# Estimates from a network trained on simulations for known or invented materials (not calculations)

- LiAgGeF6 (P-31c): ML-r2SCAN hole mass (in the ab plane) 8.0 m_e
- RbInPo2 (I4/mcm): ML-r2SCAN+rVV10 hole mass (in the ab plane) 0.64 m_e
- InTiSbO6 (P312): ML-r2SCAN hole mass (in the ab plane) 7.4 m_e
- Li2Mn(SeO3)2 (R-3m): ML-r2SCAN+U hole mass (in the ab plane) 6.2 m_e
- AlNbO4 (I-4): ML-r2SCAN+rVV10 hole mass (in the ab plane) 6.9 m_e
- RaB12H12 (P31c): ML-r2SCAN hole mass (in the ab plane) 10.0 m_e
- Sr3Sb2Te2Se4 (R-3m): ML-r2SCAN+rVV10 hole mass (in the ab plane) 0.66 m_e
- Y2CrVO6 (R3): ML-r2SCAN+U hole mass (in the ab plane) 11.7 m_e
- SmBiCdO6 (P-31c): ML-r2SCAN hole mass (in the ab plane) 5.8 m_e
- S4SiSe7 (P-3m1): ML-r2SCAN+rVV10 hole mass (in the ab plane) 1.20 m_e
- La3MgAlS7 (P63): ML-r2SCAN+rVV10 hole mass (in the ab plane) 1.61 m_e
- Rb2PdBr4 (P4/mmm): ML-r2SCAN+rVV10 hole mass (in the ab plane) 6.0 m_e